Approximate values from a learned model for possibly hypothetical materials

Calculations on ZrRu2 on InGaP2(001) with ML-r2SCAN with HSE06 band edges (remark: this method failed a lab check) yield a Schottky barrier height for electrons of 0.68 eV.
With ML-r2SCAN with HSE06 band edges, we obtain for LaRu2 on 6H-SiC(0001) (remark: this method failed a lab check) a Schottky barrier height for electrons of 0.92 eV.